Machine-learning estimates, not calculations

Crystal & Space group & Case & Functional & Remark & Result \\
\hline
GaAs & - & Ta$_{Ga}$–Zn$_{Ga}$ pair & ML-predicted HSE06 & - & pairing energy for neutral pair from neutral constituents (energy cost of separating the pair) 1.29 eV \\
theta-Al$_2$O$_3$ & - & Zr$_{Al}$–Co$_{i}$ pair & ML-estimated HSE06 & - & pairing energy for Zr$_{Al}$′ + Co$_{i}$′ ⇌ (Zr$_{Al}$-Co$_{i}$)′′ (energy cost of separating the pair) 0.83 eV \\
monoclinic HfO2 & P21/c & Ta on Hf's site next to interstitial Cu & ML-estimated HSE06 & - & pairing energy for Ta$_{Hf}^{×}$ + Cu$_{i}^{×}$ ⇌ (Ta$_{Hf}$-Cu$_{i}$)$^{×}$ (energy cost of separating the pair) 0.66 eV \\
4H-SiC & - & Si$_{C}$–Li$_{i}$ pair & ML-HSE06 & - & pairing energy for Si$_{C}^{×}$ + Li$_{i}^{•}$ ⇌ (Si$_{C}$-Li$_{i}$)$^{•}$ (energy cost of separating the pair) 0.36 eV \\
monoclinic ZrO$_2$ & - & Mn$_{Zr}$–Te$_{O}$ pair & ML-estimated HSE06 & - & pairing energy for Fermi level in the middle of the gap (energy cost of separating the pair) 1.3 eV \\
ordered Hf$_{0.5}$Zr$_{0.5}$O$_2$ & #7 & In$_{Hf}$–Mn$_{Hf}$ pair, ordered alloy structure & ML-estimated HSE06 & shallow levels aren't counted & charge-state transition level (-1/-2) referenced to the VBM 2.1 eV \\
zinc-blende SiGe & F-43m & Ag on Ge's site next to B on Ge's site, an ordered alloy & ML-predicted HSE06 & - & pairing energy for Fermi level in the middle of the gap (energy cost of separating the pair) 0.12 eV \\
AlN & - & Hf$_{Al}$–K$_{i}$ pair & ML-predicted HSE06 & - & pairing energy for Hf$_{Al}^{×}$ + K$_{i}^{•}$ ⇌ (Hf$_{Al}$-K$_{i}$)$^{•}$ (energy cost of separating the pair) 0.42 eV \\
Si$_2$N$_2$O & #36 & vacancy-assisted diffusion of substitutional C on N sites, orthorhombic, charge state 0 & ML-predicted r²SCAN & - & migration barrier 4.62 eV \\
SiO$_2$ & #154 & interstitial Nb (Nb$_{i}$) diffusion, α-quartz, charge state +3 & ML-estimated HSE06 & - & migration barrier 0.53 eV \\
Si & - & Al$_{Si}$–N$_{i}$ pair & ML-HSE06 & - & pairing energy for Al$_{Si}$′ + N$_{i}^{•}$ ⇌ (Al$_{Si}$-N$_{i}$)$^{×}$ (energy cost of separating the pair) 1.15 eV \\
2H-MoS2 & P63/mmc & interstitial H next to interstitial K & ML-predicted HSE06 & shallow levels aren't counted & charge-state transition level (+2/0) referenced to the VBM 0.56 eV \\